formula; functional; remark; result
a-Sr-Si-Al-O (cation ratio Sr:Si:Al = 52:36:12); ML-r2SCAN; a learned potential made the glass; estimated bandgap energy with band tails included 4.10 eV
amorphous gallium-tellurium-sulfur (19 at.% Ga, 23 at.% Te and 58 at.% S); ML-HSE06; a learned potential made the glass; estimated electronic gap not counting tail states 1.68 eV
a-Sr-Si-O (cation ratio Sr:Si = 56:44); ML-r2SCAN; a learned potential made the glass; estimated bandgap energy with band tails included 4.11 eV
amorphous germanium-silicon-tellurium-sulfur (30 at.% Ge, 3 at.% Si, 63 at.% Te and 4 at.% S); ML-HSE06; a learned potential made the glass; estimated electronic gap not counting tail states 1.30 eV
amorphous Ti-doped Bi₂O₃ (24 cation % Ti); ML-HSE06; a learned potential made the glass; estimated bandgap energy with band tails included 3.15 eV
amorphous germanium-arsenic-tellurium (13 at.% Ge, 4 at.% As and 83 at.% Te); ML-r²SCAN+D3; a learned potential made the glass; estimated electronic gap not counting tail states 0.92 eV
amorphous arsenic-tellurium (58 at.% As and 42 at.% Te); ML-r²SCAN+D3; a learned potential made the glass; estimated electronic gap not counting tail states 1.05 eV
a-La-Al-Si-Ti-O (cation ratio La:Al:Si:Ti = 54:23:14:9); ML-HSE06; a learned potential made the glass; estimated bandgap energy with band tails included 5.08 eV
amorphous gallium-silicon-selenium (18 at.% Ga, 8 at.% Si and 74 at.% Se); ML-r²SCAN+D3; a learned potential made the glass; estimated electronic gap not counting tail states 1.48 eV
a-Si-Ta-O (cation ratio Si:Ta = 52:48); ML-HSE06; a learned potential made the glass; estimated bandgap energy with band tails included 5.10 eV
amorphous gallium-germanium-antimony-selenium (10 at.% Ga, 15 at.% Ge, 6 at.% Sb and 69 at.% Se); ML-HSE06; a learned potential made the glass; estimated electronic gap not counting tail states 2.16 eV
a-Ta-Al-Si-Sc-O (cation ratio Ta:Al:Si:Sc = 47:23:17:13); ML-HSE06; a learned potential made the glass; estimated bandgap energy with band tails included 4.93 eV
amorphous Ge23Ga10Si8Se59; ML-HSE06; a learned potential made the glass; estimated electronic gap not counting tail states 2.31 eV
amorphous As67Ta24Al9 oxide; ML-r2SCAN; a learned potential made the glass; estimated bandgap energy with band tails included 3.49 eV
amorphous Te25As10S65; ML-r²SCAN+D3; a learned potential made the glass; estimated electronic gap not counting tail states 1.48 eV
amorphous Si57Ti43 oxide; ML-r2SCAN; a learned potential made the glass; estimated bandgap energy with band tails included 3.28 eV
a-Ge₃₃La₄.₅O₄₁.₉N₂₀.₆; ML-r2SCAN; a learned potential made the glass; estimated bandgap energy with band tails included 2.69 eV
amorphous Mg47Al36La17 oxide; ML-HSE06; a learned potential made the glass; estimated bandgap energy with band tails included 4.87 eV
a-Ti-Si-Al-Ta-O (cation ratio Ti:Si:Al:Ta = 36:35:22:7); ML-HSE06; a learned potential made the glass; estimated bandgap energy with band tails included 4.35 eV
a-Si-Sr-Ta-O (cation ratio Si:Sr:Ta = 71:18:11); ML-HSE06; a learned potential made the glass; estimated bandgap energy with band tails included 5.24 eV
a-Si-Y-Sr-Ca-O (cation ratio Si:Y:Sr:Ca = 39:26:21:14); ML-r2SCAN; a learned potential made the glass; estimated bandgap energy with band tails included 4.33 eV
a-Si₂₉.₆Al₃.₆Y₂.₉O₅₃.₇N₁₀.₂; ML-r2SCAN; a learned potential made the glass; estimated bandgap energy with band tails included 3.91 eV
amorphous arsenic-sulfur (12 at.% As and 88 at.% S); ML-r²SCAN+D3; a learned potential made the glass; estimated electronic gap not counting tail states 2.36 eV
amorphous Si87Sc13 oxynitride with 34% N; ML-HSE06; a learned potential made the glass; estimated bandgap energy with band tails included 4.30 eV